Source of all values: a machine-learned model estimating the named method's output, not calculations or measurements. Some random noise has been added.

For the complex binding energy for neutral pair from neutral constituents (positive if bound) for hydrogen on the oxygen site neighboring gallium on the yttrium site (H_O–Ga_Y) in C-type Y2O3, the surrogate HSE06 value is 0.6 eV.
In the case of a complex of a Sn dopant on a B site and a Te dopant on an As site in zinc blende BAs, the E_bind (positive means attraction) for neutral defects from surrogate HSE06 is 0.02 eV.
As for interstitial Al next to interstitial Li in α-quartz SiO2 (P3221), the binding energy Eb (isolated defects minus complex) for neutral pair from neutral constituents with surrogate HSE06 comes out at 0.5 eV.
With exchange and correlation described by surrogate HSE06, the binding energy of the complex for neutral defects (positive = bound) for a Li–S defect pair (Li_i–S_O) in theta-Al2O3 is -0.6 eV.
System: C on O's site next to interstitial W in alpha-quartz GeO2 (P3121); functional: surrogate HSE06; association energy (positive if bound) for neutral defects: 4.9 eV.
Turning to the As_Se–Br_Se complex in 2H-tungsten diselenide, the surrogate HSE06 association energy (> 0 is attractive) for neutral pair from neutral constituents amounts to about 1.4 eV.
